Estimated by a model fitted to DFT

4H-SiC (P63mc), Ag on C's site next to interstitial N; ML-HSE06; pair binding energy for neutral pair from neutral constituents (> 0 is attractive) 1.77 eV
HfO2 (Pca21), Ti on Hf's site next to interstitial Cr; surrogate HSE06; pair binding energy for Fermi level at the host's own trapped hole's level (> 0 is attractive) 0.46 eV
wurtzite GaN (P63mc), vacancy of Ga next to interstitial Li; surrogate HSE06; pair binding energy for neutral pair from neutral constituents (> 0 is attractive) 3.62 eV